crystal  symmetry  theory  result
Ge1 La1 Se3  P21/c  ML-DFT-r2SCAN  valence-band hole effective mass 0.96 mₑ
Si6Bi8Se3S21  I-43d  an ML model of a calculation of effective masses (r2SCAN on HSE06's structure, without spin-orbit coupling)  direction-averaged hole mass 3.10 mₑ
Ca3 In1 Sb3  Cmce  ML-r2SCAN+rVV10  valence-band hole effective mass 0.41 mₑ
As3 Cs1 Mo2 O13  P2/c  ML-r2SCAN+U  valence-band hole effective mass 9.8 mₑ
Co7 Mg2 O12  C2/c  ML-r2SCAN+U  valence-band hole effective mass 5.9 mₑ
MgP2  P21/c  ML-DFT-r2SCAN  valence-band hole effective mass 0.82 mₑ
Ca1 F6 In1 Ni1  P312  ML-DFT-r2SCAN  valence-band hole effective mass 5.2 mₑ
Ga5 O12 Sc3  Ia-3d  ML-DFT-r2SCAN  valence-band hole effective mass 4.3 mₑ
Ac1 N7 Si4 Sr1  P63mc  ML-DFT-r2SCAN  valence-band hole effective mass 1.82 mₑ
Nb4O5(AsO4)2  P1  ML-DFT-r2SCAN  valence-band hole effective mass 4.0 mₑ
Cr1 S3 Y1  Pnma  ML-r2SCAN+rVV10  valence-band hole effective mass 0.87 mₑ
C17H14S  P-1  ML-r2SCAN+rVV10  valence-band hole effective mass 6.4 mₑ
Ca2 F7 In1  P21/c  ML-DFT-r2SCAN  valence-band hole effective mass 20.4 mₑ
BiPSe4  I222  ML-r2SCAN+rVV10  valence-band hole effective mass 1.21 mₑ
Co1 Cu1 F5  C2/c  ML-r2SCAN+U  valence-band hole effective mass 7.2 mₑ
Co1 F9 K3 Mg2  P-3m1  ML-r2SCAN+U  valence-band hole effective mass 31.7 mₑ